Machine-learning estimates, not calculations

{"compound": "monoclinic ZrO2", "system": "P at a Zr site beside substitutional P on the Zr sublattice", "method": "ML-HSE06", "energy lowering upon pairing, P_Zr(+1) + P_Zr(+2) → P_Zr–P_Zr(+3) [eV]": 0.89}
{"compound": "polar orthorhombic HfO2", "system": "complex of substitutional Li on the Hf sublattice and a Ti atom occupying a Hf site", "method": "ML-estimated HSE06", "binding energy (positive if they attract) (Li_Hf(+1) + Ti_Hf(0) → Li_Hf–Ti_Hf(+1)) [eV]": 0.46}
{"compound": "theta-Al2O3", "system": "Ni at an interstitial site as a nearest neighbour of N at an interstitial site", "method": "surrogate HSE06", "charge-conserving binding energy for N_i(+1) + Ni_i(+1) → N_i–Ni_i(+2) [eV]": 0.45}
{"compound": "silicon", "system": "F_i-Mn_i pair", "method": "ML-HSE06", "energy lowering upon pairing, F_i(+1) + Mn_i(0) → F_i–Mn_i(+1) [eV]": 1.26}
{"compound": "4H-SiC", "space_group": "P63mc", "system": "nearest-neighbour configuration of an interstitial F atom and the Mg-on-Si substitution", "method": "surrogate HSE06", "pair binding energy at total charge -1 [eV]": 2.17}
{"compound": "wurtzite ZnO", "space_group": "P63mc", "system": "extra, interstitial copper atom beside strontium on the zinc site", "method": "estimated HSE06", "energy gain upon Sr_Zn(0) + Cu_i(+2) → Sr_Zn–Cu_i(+2) [eV]": 0.1}